Specification: ML-estimated melting temperature of GaAlMnTe4, 1163 kelvin
Specification: ML-estimated melting temperature of RhCo5, 1681 kelvin